Surrogate-model predictions

Formula  Symmetry  Case  Method  Remark  Result
monoclinic hafnium oxide  -  silver at the hafnium position adjacent to sulfur at the oxygen position  estimated DFT-HSE06  shallow levels aren't counted  (3+/1+) defect level above the top of the valence band 1.62 eV
monoclinic ZrO2  P21/c  Ge on Zr's site next to P on O's site  ML-predicted DFT-HSE06  -  binding energy (Fermi level at the host's own trapped hole's level, energy released on pairing) 1.06 eV
α-quartz SiO2  P3221  interstitial H next to interstitial K  surrogate DFT-HSE06  -  binding energy (neutral pair from neutral constituents, energy released on pairing) 4.64 eV
monoclinic gallium oxide  -  molybdenum at the gallium position adjacent to a vacant oxygen site  ML-predicted DFT-HSE06  shallow levels aren't counted  (4+/3+) defect level above the top of the valence band 1.48 eV
diamond-cubic germanium  Fd-3m  substitutional niobium atom adjacent to a fluorine interstitial defect  ML-predicted DFT-HSE06  -  binding energy (Fermi level at the conduction band minimum, energy released on pairing) 0.74 eV
wurtzite beryllium oxide  P63mc  indium at the beryllium position adjacent to antimony at the beryllium position  surrogate DFT-HSE06  -  binding energy (In_{Be}^{•} + Sb_{Be}^{•} -> (In_{Be}-Sb_{Be})^{••}, energy released on pairing) -0.65 eV
wurtzite aluminum nitride  -  zinc at the aluminum position adjacent to a nitrogen self-interstitial  estimated DFT-HSE06  -  binding energy (Zn_{Al}′ + N_{i}′ -> (Zn_{Al}-N_{i})′′, energy released on pairing) -0.47 eV
4H-silicon carbide  P63mc  boron at the carbon position adjacent to tin at the silicon position  ML-estimated DFT-HSE06  -  binding energy (B_{C}^{×} + Sn_{Si}^{×} -> (B_{C}-Sn_{Si})^{×}, energy released on pairing) 0.44 eV
SiGe  F-43m  migration of the lutetium interstitial, ordered zinc-blende, triply positive  ML-predicted DFT-r2SCAN  -  migration barrier 1.6 eV
C (carbon)  Fd-3m  substitutional arsenic atom adjacent to a substitutional tellurium atom  ML-DFT-HSE06  -  binding energy (neutral pair from neutral constituents, energy released on pairing) 0.99 eV
alpha-gallium nitride  -  chlorine at the nitrogen position adjacent to strontium at the gallium position  ML-DFT-HSE06  -  binding energy (Cl_{N}^{••} + Sr_{Ga}′ -> (Cl_{N}-Sr_{Ga})^{•}, energy released on pairing) 1.25 eV
theta-alumina  -  vacant oxygen site adjacent to a beryllium interstitial defect  estimated DFT-HSE06  shallow levels aren't counted  (2+/1+) defect level above the top of the valence band 4.73 eV
cubic yttrium oxide  Ia-3  aluminum at the yttrium position adjacent to arsenic at the oxygen position  ML-DFT-HSE06  -  binding energy (Al_{Y}^{×} + As_{O}^{•••} -> (Al_{Y}-As_{O})^{•••}, energy released on pairing) 2.32 eV
tetragonal strontium titanate  -  magnesium at the strontium position adjacent to antimony at the strontium position  ML-estimated DFT-HSE06  -  binding energy (Fermi level in the middle of the gap, energy released on pairing) 0.21 eV
BN (boron nitride)  F-43m  fluorine at the nitrogen position adjacent to lithium at the boron position  surrogate DFT-HSE06  -  binding energy (F_{N}^{••} + Li_{B}′′ -> (F_{N}-Li_{B})^{×}, energy released on pairing) 4.53 eV
HfZrO4  Pc  Fe on Hf's site next to La on Hf's site, an ordered alloy  ML-estimated DFT-HSE06  -  binding energy (Fermi level at the conduction band minimum, energy released on pairing) -0.25 eV
2H-tungsten diselenide  -  copper at the tungsten position adjacent to oxygen at the selenium position  surrogate DFT-HSE06  shallow levels aren't counted  (0/1-) defect level below the bottom of the conduction band 1.1 eV
rutile tin dioxide  P42/mnm  strontium at the tin position adjacent to tellurium at the oxygen position  surrogate DFT-HSE06  -  binding energy (Sr_{Sn}′′ + Te_{O}^{×} -> (Sr_{Sn}-Te_{O})′′, energy released on pairing) 0.55 eV
zinc-blende ZnS  F-43m  Se on S's site next to interstitial O  ML-estimated DFT-HSE06  -  binding energy (Fermi level in the middle of the gap, energy released on pairing) 0.14 eV
GaP (gallium phosphide)  F-43m  migration of the arsenic interstitial, zinc-blende, singly negative  ML-estimated DFT-r2SCAN  -  migration barrier 0.84 eV
InGaZnO4 (IGZO)  P2/m  iron at the gallium position adjacent to magnesium at the gallium position, an ordered alloy  ML-DFT-HSE06  -  binding energy (neutral pair from neutral constituents, energy released on pairing) 0.47 eV
zinc-blende GaAs  F-43m  Mn on Ga's site next to interstitial Li  surrogate DFT-HSE06  shallow levels aren't counted  (1+/0) defect level above the top of the valence band 0.07 eV
CuAu-I ordered GaInAs2  -  molybdenum at the indium position adjacent to zinc at the indium position, an ordered alloy  surrogate DFT-HSE06  -  binding energy (Mo_{In}^{•} + Zn_{In}′ -> (Mo_{In}-Zn_{In})^{×}, energy released on pairing) 0.23 eV
cubic Sc2O3  Ia-3  Zn on Sc's site next to Zr on Sc's site  surrogate DFT-HSE06  -  binding energy (Zn_{Sc}′ + Zr_{Sc}′ -> (Zn_{Sc}-Zr_{Sc})′′, energy released on pairing) 0.33 eV